Machine-learning estimates, not calculations

According to ML-estimated r2SCAN+rVV10, the hexagonal LaGa2(10-12)/orthorhombic WTe2(001) interface has an interfacial work of separation of 0.96 J/m2.
At the ML-estimated r2SCAN+rVV10 level, the cubic VH2(110)/rhombohedral RbTmS2(10-14) interface (remark: this method failed a lab check: work of separation) shows an interfacial work of separation of 1.28 J/m2.
At the ML-estimated r2SCAN+rVV10 level, a film of Ce(111) on tungsten carbide-structured TaN(10−10) (remark: this method has passed no lab check, and failed one on pairs that react) shows an interfacial work of separation of 3.14 J/m2.
According to ML-estimated r2SCAN+rVV10, Fm-3m Yb(100) on Fd-3m HfMo2(100) has an interfacial work of separation of 2.74 J/m2.
According to ML-estimated r2SCAN+rVV10, the tetragonal Ni3P(110)/orthorhombic CaCl2(100) interface (remark: this method failed a lab check: work of separation) has an interfacial work of separation of 0.57 J/m2.
According to ML-estimated r2SCAN+rVV10, Fddd SrN6(001) on Ima2 Ba2In2O5(100) has an interfacial work of separation of 1.08 J/m2.
At the ML-estimated r2SCAN+rVV10 level, the tetragonal HfO2(100)/tetragonal SrCu2O2(100) interface shows an interfacial work of separation of 1.26 J/m2.
At the ML-estimated r2SCAN+rVV10 level, the cubic TiRe(100)/cubic Mo(100) interface shows an interfacial work of separation of 8.71 J/m2.
At the ML-estimated r2SCAN+rVV10 level, Im-3m Ra(110) on Pm-3m MgPd(110) shows an interfacial work of separation of 1.46 J/m2.
According to ML-estimated r2SCAN+rVV10, the hexagonal MoP(10-10)/orthorhombic HfSi2(010) interface has an interfacial work of separation of 3.42 J/m2.
According to ML-estimated r2SCAN+rVV10, the orthorhombic Cu3Al(001)/orthorhombic LaBO3(100) interface (remark: this method failed a lab check: work of separation) has an interfacial work of separation of 1.17 J/m2.
At the ML-estimated r2SCAN+rVV10 level, the cubic BaTe(100)/hexagonal AlN(10-10) interface shows an interfacial work of separation of 1.39 J/m2.
At the ML-estimated r2SCAN+rVV10 level, Pm-3m MgPd(111) on P6/mmm YCu5(10-10) shows an interfacial work of separation of 2.82 J/m2.
According to ML-estimated r2SCAN+rVV10, the cubic ThN(100)/orthorhombic Cu2SnTe3(121) interface has an interfacial work of separation of 1.61 J/m2.
According to ML-estimated r2SCAN+rVV10, the trigonal PbSb2O6(10-12)/orthorhombic Ca3Ti2O7(100) interface has an interfacial work of separation of 1.31 J/m2.
According to ML-estimated r2SCAN+rVV10, a film of Mo(110) on C-terminated Ti3AlC(001) (remark: this method has passed no lab check, and failed one on pairs that react) has an interfacial work of separation of 4.38 J/m2.
At the ML-estimated r2SCAN+rVV10 level, the hexagonal Tm(0001)/rhombohedral MgB9N(0001) interface (remark: this method failed a lab check: work of separation) shows an interfacial work of separation of 3.02 J/m2.
At the ML-estimated r2SCAN+rVV10 level, the monoclinic Pt6Si5(001)/cubic Nb3Pt(111) interface shows an interfacial work of separation of 4.46 J/m2.
According to ML-estimated r2SCAN+rVV10, Pm-3m YbHg(110) on C2/m HgCdO2(010) (remark: this method failed a lab check: work of separation) has an interfacial work of separation of 2.57 J/m2.
At the ML-estimated r2SCAN+rVV10 level, the cubic ScSe(100)/cubic YSb(100) interface shows an interfacial work of separation of 0.64 J/m2.
According to ML-estimated r2SCAN+rVV10, the trigonal IrGe4(10-11)/hexagonal VP(10-10) interface has an interfacial work of separation of 1.71 J/m2.
According to ML-estimated r2SCAN+rVV10, the cubic NaBr(110)/tetragonal BaWO4(001) interface has an interfacial work of separation of 0.41 J/m2.
According to ML-estimated r2SCAN+rVV10, the tetragonal CdZnTe2(112) [zincblende (110)]/cubic NaI(110) interface has an interfacial work of separation of 0.48 J/m2.
At the ML-estimated r2SCAN+rVV10 level, the hexagonal NbGe2(10-10)/tetragonal LaOF(101) interface (remark: this method failed a lab check: work of separation) shows an interfacial work of separation of 0.83 J/m2.